| Crystal | Symmetry | System | Theory | Remark | Result |
|---|---|---|---|---|---|
| a-Zn$_{0.9}$Ti$_{0.1}$S$_{1.1}$/silicon interface | - | - | ML-r2SCAN with hybrid band edges | a learned potential made the glass; this method failed a lab check | ΔE$_{c}$ (Zn$_{0.9}$Ti$_{0.1}$S$_{1.1}$ relative to Si) 1.17 eV |
| intermetallic Mg$_{14}$TiCu | P$\bar{6}$m2 | - | ML-r2SCAN meta-GGA | - | estimated band-gap energy 0.00 eV |
| intermetallic CaHgSn(331) slab | F$\bar{4}$3m | - | ML-r2SCAN+rVV10 | - | specific surface energy 0.84 J m-2 |
| amorphous TiO$_{2}$-B$_{2}$O$_{3}$-SiO$_{2}$ (molar ratio 65.1:14.3:20.6) | - | - | ML-r2SCAN+rVV10 | a learned potential made the glass | formation energy per atom -3.02 eV/atom |
| Ba$_{7}$RaTa$_{4}$Ir$_{4}$O$_{24}$ | C2/c | at 300 kelvin | ML-r2SCAN meta-GGA | - | lattice contribution to thermal conductivity in the isotopically pure limit 3.9 W m-1 K-1 |
| Na$_{6}$HgTe$_{3}$ (sodium mercury telluride) | I4/mmm | at 300 kelvin | ML-r2SCAN+rVV10 | - | lattice contribution to thermal conductivity in the isotopically pure limit 0.80 W m-1 K-1 |
| Na(Li$_{3}$PO$_{4}$)(LiSO$_{4}$) | P2$_{1}$ | (001) surface, from the bulk band edges | ML-HSE06 hybrid DFT | - | VBM depth below vacuum 7.60 eV |
| La$_{3}$O$_{3}$(BO$_{3}$) | I$\bar{4}$2d | Cl$_{\mathrm{O}}$, at the chemical potential limit most favorable to the defect | ML-r2SCAN with HSE06 band edges | further charges may be stable | defect formation energy with E$_{F}$ halfway between the VBM and CBM 0.61 eV |
| La3Mg7Pt4 | C2/m | - | ML-r2SCAN meta-GGA | - | estimated band-gap energy 0.00 eV |
| intermetallic WCr$_{2}$Rh$_{9}$(0001) slab | R3m | - | ML-r2SCAN+rVV10 | - | specific surface energy 2.60 J m-2 |
| amorphous Ge$_{35}$Se$_{26}$Te$_{24}$S$_{15}$ | - | - | ML-HSE06 hybrid DFT | a learned potential made the glass | estimated bandgap energy with band tails omitted 1.74 eV |
| ScSiSb | P4/nmm | - | ML-r2SCAN meta-GGA | - | shear modulus G 50 GPa |